| Crystal | Symmetry | Case | Theory | Remark | Result |
|---|---|---|---|---|---|
| B2BaO6Si | Pmma | - | ML-r²SCAN | - | valence-band hole effective mass 3.07 m_e |
| CuNi3 (0001) surface | P63/mmc | - | ML-r²SCAN | - | work function Φ 4.96 eV |
| CuInNi5Ti3 (110) surface | Fm-3m | - | an ML model of the study of adsorption in HSE06 (starting from r2SCAN's structures) | - | Cl adsorption energy (HSE06) -2.29 eV |
| Co3CrMn2O16Ti2 | Aea2 | - | ML-HSE | - | high-frequency dielectric constant 7.57 |
| crystalline ZrC on amorphous ZrO2 | - | - | ML-r²SCAN | a learned potential made the glass | unrelaxed W_ad 2.08 J/m2 |
| La6Y2MnCuSb4Ir6 | Pna21 | - | ML-r²SCAN | - | predicted energy gap 0.00 eV |
| FePTi4 | P4/nbm | - | ML-r²SCAN | - | shear modulus μ 64 GPa |
| Ga3AlN4 | P2/m | - | ML-r2SCANh | - | predicted energy gap 3.50 eV |
| AlSc4Sr3 | Im-3m | - | ML-r²SCAN | - | incompressibility 31.2 GPa |
| H10Mg3Sr2 | C2/m | - | ML-r²SCAN | - | valence-band hole effective mass 1.28 m_e |
| PbO (plumbous oxide) | P63mc | vacancy-mediated Pb self-diffusion, ion charge: 2, path: the easiest | ML-HSE06 on a learned potential's paths | - | migration energy barrier 0.66 eV |
| BaSe3 (barium triselenide) | P-421m | (103)-oriented surface | ML-r2SCAN+rVV10 | - | surface energy per unit area 0.53 J/m2 |
| amorphous Si78Ti14Al8 oxynitride with 33% N | - | - | ML-r²SCAN | a learned potential made the glass | energy of formation (E_form) -2.25 eV atom⁻¹ |
| a-Y0.55Zr0.24Ta0.21Ox | - | - | ML-r²SCAN | a learned potential made the glass | zero-frequency dielectric constant 20.8 |
| Mg4Zn5 | I4/mmm | - | ML-r²SCAN | - | predicted energy gap 0.00 eV |
| Ag (metallic silver) | - | Sc as a dilute alloying solute | ML-r²SCAN | - | solution energy E_sol (elemental solute reference) -0.50 eV |
| a-Sc0.6Y0.4O1.5/Ge7Sn interface | - | - | ML-r2SCAN with hybrid band edges | a learned potential made the glass; this method failed a lab check | conduction band discontinuity (Sc0.6Y0.4O1.5 relative to Ge7Sn) 3.12 eV |
| film of PdAs2 on Ge(110) | - | - | ML-r2SCAN with HSE06 band edges | this method failed a lab check | n-type Schottky barrier 0.62 eV |
| C9H6N3O7Tb | P-1 | - | ML-r2SCAN+rVV10 | - | shear modulus μ 14.6 GPa |
| Rh2SeSCl2 | R-3m | - | ML-r²SCAN | - | r2SCAN-calculated ε_inf 8.6 |
| BiRhWO6 | P3 | - | ML-r2SCANh | - | total (electronic + ionic) dielectric constant 35.7 |
| La2Hf2InGePd4 | P-4m2 | - | ML-r²SCAN | - | ω_p 2.99 eV |
| In0.875Al0.125Sb/Zn0.25Mg0.75Se0.75Te0.25 on In0.625Ga0.375Sb(001) | - | - | ML-HSE06+SOC | this method failed a lab check | valence band lineup (In0.875Al0.125Sb measured from Zn0.25Mg0.75Se0.75Te0.25) 1.45 eV |
| amorphous In49Hf30Sn11Al10 oxide | - | - | ML-r2SCAN+rVV10 | a learned potential made the glass | E 123 GPa |